Sr₃In₂SbAs₃ (No. 115), 300 K | ML-r2SCAN+rVV10 | κ_lat without phonon-isotope scattering: 2.03 W m⁻¹ K⁻¹
Ba₂GaTaO₆ (No. 225), 300 K | ML-DFT-r2SCAN | κ_lat without phonon-isotope scattering: 8.0 W m⁻¹ K⁻¹
MgSb2O6 (P42/mnm), at 300 K | ML-r2SCAN+U | κ_lat without phonon-isotope scattering: 30.8 W m⁻¹ K⁻¹
CuSnAsSe₃ (No. 11), temperature: 300 | ML-r2SCAN+rVV10 | κL (avg., isotopically pure, 300 K, r2SCAN-BTE): 0.91 W m⁻¹ K⁻¹